non-crystalline Si0.58Zr0.42Ox
functional: ML-r2SCAN+rVV10
remark: a learned potential made the glass
formation energy: -3.22 eV/atom

Ac3ScP2N6 [P-3m1]
functional: ML-DFT-r2SCAN
formation energy: -1.44 eV per atom

K-terminated KMgF3(001) (cubic perovskite type)–Ru(0001) interface
functional: ML-r2SCAN+rVV10 with HSE06 band edges
electron barrier: 5.79 eV

bismuth gallium iridium sulfide (BiGaIr2S6) [P2_1/m], nitrogen on the sulfur site (N_{S})
functional: ML-DD-RSH-CAM
remark: further charges may be stable
transition level above valence band (0/-1): 0.13 eV